# Learned estimates of DFT results (not simulated directly)

Within ML-r2SCAN with HSE06 band edges, the Si(110)–AuSn interface (remark: this method failed a lab check) is found to have an electron Schottky barrier of 0.7 eV.
Within ML-HSE, C12H14CuN4O4 (space group Fdd2) is found to have an electronic dielectric constant of 2.7.
Co3TcC4 (space group Immm) was studied in ML-r²SCAN, where its resistivity ρ at 300 K equals 23 micro-ohm cm.
Within ML-r²SCAN, tetragonal Ag₄ScY₅ (space group P4/mmm) is found to have a shear modulus G of 29 GPa.
The neutral nickel vacancy in orthorhombic Ni₁₉Cu₄Co₄Nb₃ (space group Pmm2) (under nickel-rich conditions) was studied in ML-r²SCAN, where its defect formation energy equals 1.1 eV.
Within ML-r2SCAN+rVV10, amorphous La–Al–Pb–O–N (24.4 at.% La, 13.7 at.% Al, 4.7 at.% Pb, 48.1 at.% O and 9.2 at.% N) (remark: a learned potential made the glass) is found to have a Young's modulus E of 80 GPa.
Within ML-r2SCAN with HSE06 band edges, zinc-site nickel in monoclinic Zn₂Li₃SbO₆ (space group C2/m) (remark: further charges may be stable) is found to have a donor level (+/0) above E_v of 1.3 eV.
a (112)-oriented orthorhombic Al₂AuTa surface (space group Cmcm) was studied in ML-r²SCAN, where its vacuum work function equals 4.5 eV.
Within ML-r2SCAN+D3, amorphous GaAsTe (atomic ratio Ga:As:Te = 12:40:48) (remark: a learned potential made the glass) is found to have a per-atom formation energy of 0.0 eV/atom.
trigonal SnGe₂O₆ (space group P3̄1m) was studied in ML-r²SCAN, where its enthalpy of formation equals -1.8 eV/atom.
Within ML-r²SCAN, monoclinic Y₆PNi₂S₂ (space group C2/m) is found to have a Drude plasma frequency of 2.2 eV.
tetragonal Ru₅Si₃ (space group P4/mmm) was studied in ML-r²SCAN, where its Drude plasma frequency equals 5.1 eV.
TiNi3 on AlSb(001) was studied in ML-r2SCAN with HSE06 band edges (remark: this method failed a lab check), where its electron Schottky barrier equals 1.0 eV.
Within ML-HSE, rhombohedral WNa₂O₄ (space group R3̄) is found to have an electronic dielectric constant of 2.4.
Selenium-site fluorine in orthorhombic Sc₂Se₃ (space group Fddd) was studied in an ML model of the study of a defect (r2SCAN, against HSE06's band edges) (remark: further charges may be stable), where its defect formation energy at mid-gap under the most favorable growth conditions equals 0.5 eV.
V_Rb migration in monoclinic InTlRb₂Cl₆ (space group P2₁/c) (ion charge: 1, path: the easiest) was studied in ML-r2SCAN+rVV10 on a learned potential's paths, where its migration barrier equals 0.8 eV.
hexagonal Cd₃CsF₉ (space group P6/mmm) was studied in ML-r²SCAN, where its Drude plasma frequency equals 2.2 eV.
Within ML-r²SCAN, a (110)-oriented cubic SnZnKAsO₆ surface (space group F4̄3m) is found to have a surface energy γ of 0.9 J/m^2.
hexagonal RhTi₆As₂ (space group P6̄2m) was studied in ML-r²SCAN, where its Drude plasma frequency equals 2.8 eV.
orthorhombic Nb₂YK₂RbO₈ (space group Pbca) was studied in ML-r²SCAN, where its bulk modulus equals 43 GPa.
Within ML-r²SCAN, Hf as a dilute alloying solute in hexagonal Zr (space group P6₃/mmc) is found to have a solution enthalpy referenced to the pure solute element of 0.1 eV.
Within ML-r2SCAN+rVV10, amorphous Al53Bi41Si6 oxide (remark: a learned potential made the glass) is found to have a mass density (ρ) of 5.9 g/cm³.
YSe(100)/NaCl(100) was studied in ML-r2SCAN+rVV10 with HSE06 band edges (remark: this method failed a lab check), where its electron Schottky barrier equals 0.8 eV.
Within an ML model of a dielectric-dependent hybrid + spin-orbit coupling, the BaSnO₃–LaAl₀.₇₅Lu₀.₂₅O₃ heterointerface, pseudomorphic on SrHf₀.₇₅Ti₀.₂₅O₃(001) (remark: this method failed a lab check) is found to have a CBM of LaAl₀.₇₅Lu₀.₂₅O₃ relative to BaSnO₃ of 3.4 eV.
Within ML-r²SCAN, amorphous FeGaB (atomic ratio Fe:Ga:B = 80:6:14) (remark: a learned potential made the glass; the modulus is about 15% above a fully relaxed glass's) is found to have a Young's modulus E of 154 GPa.
Within ML-r2SCAN+rVV10, monoclinic N₂₀H₂₂F₄O₆Si₂ (space group C2) is found to have a m_h* of 12 mₑ.
Within ML-r2SCAN+rVV10 with HSE06 band edges, Cu on Mg's site in Mg2TeSe (space group I-42d) (remark: further charges may be stable) is found to have an acceptor level (0/-) above E_v of 1.4 eV.
Within ML-r2SCAN+rVV10 with HSE06 band edges, Ga(010) on Si-ended La2SiO5(010) (X1 oxyorthosilicate structure) is found to have an electron Schottky barrier of 2.2 eV.
Within ML-r²SCAN, tetragonal Co₄Y₃CaP₄ (space group P4̄2m) is found to have a bulk modulus of 110 GPa.
amorphous CoVB (atomic ratio Co:V:B = 65:12:23) was studied in ML-r²SCAN (remark: a learned potential made the glass), where its energy of formation ΔE_f equals 0.0 eV/atom.
Within ML-r²SCAN, the Ge(110)–Pt₃Si interface is found to have an energy per unit interface area of 0.0 J/m^2.
amorphous La40Si37Ti23 oxide was studied in ML-HSE (remark: a learned potential made the glass), where its predicted energy gap including band tails equals 4.9 eV.